CuGaAlO4 in P2_1 | ML-r2SCAN+U (remark: without LO-TO splitting) | highest zone-center phonon frequency: 764 cm-1
Rh2InIrO8 in Cmmm | ML-DFT (r2SCAN) (remark: without LO-TO splitting) | highest zone-center phonon frequency: 738 cm-1
TmTaB4 in Pbam | ML-DFT (r2SCAN) (remark: without LO-TO splitting) | highest zone-center phonon frequency: 877 cm-1
Si3As2Se3 in P2/c | ML-r2SCAN+rVV10 (remark: without LO-TO splitting) | highest zone-center phonon frequency: 507 cm-1
K3SrCaMgP17 in P-1 | ML-r2SCAN+rVV10 (remark: without LO-TO splitting) | highest zone-center phonon frequency: 487 cm-1
PHF4 in Pnma | ML-r2SCAN+rVV10 (remark: without LO-TO splitting) | highest zone-center phonon frequency: 2334 cm-1
VCrFe2B2MoO12 in R3 | ML-r2SCAN+U (remark: without LO-TO splitting) | highest zone-center phonon frequency: 1078 cm-1
CaMg5Sb4 in P-3m1 | ML-r2SCAN+rVV10 (remark: without LO-TO splitting) | highest zone-center phonon frequency: 265 cm-1